Estimated by a model fitted to DFT

* wurtzite GaN [P63mc], Cl_N substitutional defect directly beside the Ga interstitial: ML-estimated HSE06 energy gain upon Cl_N(0) + Ga_i(+1) + e⁻ → Cl_N–Ga_i(0) 0.68 eV
* monoclinic HfO2 [P21/c], nearest-neighbor pair of a Ni interstitial and an O vacancy: surrogate HSE06 binding energy with pair and constituents neutral 1.09 eV